According to an ML model of a learned potential, arsenic-selenium-sulfur glass (27 at.% As, 62 at.% Se and 11 at.% S) has a density of 3.99 g/cm³. According to ML-r2SCAN+rVV10 with HSE06 band edges, Ta(110) on PbWO4(101) (scheelite structure) has an electron barrier of 1.28 eV. At the ML-r2SCAN level, Y3SiTe2 (I4/mmm) shows a bulk modulus of 63 GPa. According to ML-r2SCAN, largely disordered Lu3Nb on amorphous HfO2 (remark: a learned potential made the glass; this method failed a lab check) has an effective work function of 3.38 eV. At the ML-r2SCAN level, Ce2NpTl3Te2S4 (C2/m) shows a mean electron mass of 8.1 electron masses. At the ML-r2SCAN+rVV10 with HSE06 band edges level, TiAl(101) on ZnTiO3(10−14) (ilmenite structure) shows an electron barrier of 0.94 eV. According to ML-r2SCAN with hybrid band edges, an amorphous Si0.7P0.3O2.15/Ge stack (remark: a learned potential made the glass; this method failed a lab check) has an electron barrier of 4.42 eV. At the ML-r2SCAN level, Li17Zn15Te16 (I-43m) shows a bulk modulus of 36.7 GPa. According to ML-r2SCAN, Ga4UNb10TcO36 (P-1) has a shear modulus of 88 GPa. According to ML-r2SCAN, the (110) surface of SnGe26C27 (F-43m) has an ionization potential of 5.43 eV. At the ML-r2SCAN+rVV10 level, Cs3Bi2Ta3O12 (Cmc2_1) shows a hole mass of 6.5 m_e. At the ML-r2SCAN level, an amorphous SiO2/HfO2 gate stack with 50% Mo–50% Zr oxide dipole layer (remark: a learned potential made the glass; this method failed a lab check; the HfO2 is largely crystalline) shows a threshold shift of -0.177 V.